# Learned estimates of DFT results for known or invented materials (not calculations)

With ML-r2SCAN with HSE06's shift, we obtain for amorphous Ge9Te19Se72 (remark: a learned potential made the glass; this method failed a lab check) an estimated Tauc gap of 1.14 eV. Calculations on Sr2LuCu2InO7 (P-1) with ML-hybrid DFT (HSE06) yield an estimated band gap of 3.13 eV. Calculations on one nickel and one antimony atom with their lattice sites swapped in NiSb2 (nickel diantimonide) (Pa-3, No. 205) (charge: 0) with ML-DFT (r2SCAN) yield an antisite pair formation energy (nearby sites) of 3.57 eV. With ML-DFT (r2SCAN), we obtain for Zr3Co2In7 (Cmmm, No. 65) a free-carrier plasma frequency of 2.60 eV. Calculations on the CaSnxTi1−xO3 (x = 0.25)/Ba0.5Pb0.5Sn0.25Ti0.75O3 interface, pseudomorphic on PbHf0.25Ti0.75O3(001) with an ML model of a dielectric-dependent hybrid+SOC (remark: this method failed a lab check) yield a conduction band step from CaSn0.25Ti0.75O3 to Ba0.5Pb0.5Sn0.25Ti0.75O3 of -0.43 eV. Calculations on amorphous Ti79Ni21 oxynitride with 6% N with ML-r2SCAN+rVV10 (remark: a learned potential made the glass) yield a mass density ρm of 4.23 g/cm³. With ML-DFT (r2SCAN), we obtain for a (100)-oriented surface of La2Bi2Ti3O12 (Aea2, No. 41) a surface energy of 1.04 J/m^2. Calculations on CaAgTe (P6_3/mmc, No. 194) (at 300 K) with ML-DFT (r2SCAN) yield a κ_lat without phonon-isotope scattering of 1.01 W m⁻¹ K⁻¹. With ML-r2SCAN+rVV10, we obtain for Pb2GeBr6 (P-3, No. 147) a hole effective mass mp* of 2.08 mₑ. With ML-r2SCAN+rVV10, we obtain for amorphous (SnO2)0.473(In2O3)0.206(Ga2O3)0.191(Al2O3)0.13 (remark: a learned potential made the glass) an energy of formation of -2.05 eV atom⁻¹. With ML-r2SCAN+rVV10, we obtain for 2L-YTe2Se (remark: this method failed a lab check) a reversible work of separation per unit interface area of 0.387 J/m^2. Calculations on a (221)-oriented surface of Ti3O4 (Cmmm, No. 65) with ML-RPBE yield a N adsorption energy (RPBE) of -0.37 eV. With ML-DFT (r2SCAN), we obtain for Y2Sc5Nb3Si5 (P-62m) an estimated band gap of 0.00 eV. With ML-r2SCAN+rVV10, we obtain for a (110)-oriented surface of AgHg2InTe4 (I-4, No. 82) a surface energy of 0.35 J/m^2. With ML-DFT (r2SCAN), we obtain for amorphous Te89Mg11 oxynitride with 20% N (remark: a learned potential made the glass) a ΔEf of -1.33 eV atom⁻¹. Calculations on La4MnTe3O4 (P-1, No. 2) with ML-r2SCAN+U yield a static dielectric constant ε0 of 21.9. Calculations on PbBi2Se4 (R-3m, No. 166) with ML-r2SCAN+rVV10 yield a conduction-band effective mass of 0.193 mₑ. Calculations on Zn3Fe8AlO16 (Pm) with ML-r2SCAN+U yield a hole effective mass mp* of 3.6 mₑ. Calculations on Sr-site Nd in KSr22Sc7Sb21P (P-4, No. 81) with an ML model of the study of a defect (r2SCAN, against HSE06's band edges) (remark: further charges may be stable) yield a defect formation enthalpy at mid-gap EF under the growth conditions most favourable to the defect of 0.25 eV. With ML-DFT (r2SCAN), we obtain for KNa2GaO3 (R3c, No. 161) a K0 of 57 GPa. With ML-DFT (r2SCAN), we obtain for a (01-12)-oriented surface of MgPd2CuGa2 (P-3m1, No. 164) a surface energy of 1.08 J/m^2. With ML-r2SCAN+rVV10, we obtain for Pm2MoP6O20F2 (P-3m1, No. 164) a ΔHf of -2.72 eV atom⁻¹. Calculations on amorphous Sc0.7Si0.3O1N0.43 on monolayer MoTe2 with ML-r2SCAN with hybrid band edges (remark: a learned potential made the glass; this method failed a lab check) yield a conduction band offset (barrier for electrons) of 1.88 eV. Calculations on GdCu6O8I (Imm2) with ML-r2SCAN+U (remark: without LO-TO splitting) yield a maximum zone-center phonon frequency (no LO-TO splitting) of 664 cm-1. With ML-r2SCAN+rVV10 with HSE06 band edges, we obtain for monolayer MoSi2N4 on As(01-12) (remark: this method failed a lab check) a Schottky barrier Φn of 0.78 eV. With ML-r2SCAN+rVV10, we obtain for a (11-20)-oriented surface of Sr2PdCu (R3m, No. 160) a surface energy of 0.68 J/m^2. With ML-r2SCAN+rVV10, we obtain for a film of ScB2 (10-11) (P6/mmm) on CoSi (110) (P2_13) (remark: this method failed a lab check) a work of separation (WoS) of 3.10 J/m^2. Calculations on Ca vacancy diffusion in triclinic CaGe2O5 (ion charge: 2, path: the easiest) with ML-r2SCAN on a learned potential's paths yield a migration barrier of 3.32 eV. With ML-DFT (r2SCAN), we obtain for the (10-1) surface of NbSi2N3 (C2/m) a surface energy of 1.03 J/m^2. Calculations on a (20-1)-oriented surface of Hf3Cu2NiSb4 (C2, No. 5) with ML-r2SCAN+rVV10 yield a surface energy of 1.32 J/m^2. Calculations on LaMg2PtAu (I4mm, No. 107) with ML-DFT (r2SCAN) yield a shear modulus μ of 22.2 GPa. With ML-DFT (r2SCAN), we obtain for Li2SnS3 (C2/c, No. 15) (temperature: 300) a mean κ_lat at 300 K with no phonon–isotope scattering (r2SCAN phonon BTE) of 1.89 W m⁻¹ K⁻¹.